Estimates for ideal, clean interfaces

We ran ML-r2SCAN+rVV10 on a Tm2O3(110)/Bi4Si3O12(110) stack and found that its work of interfacial separation is 1.4 J/m².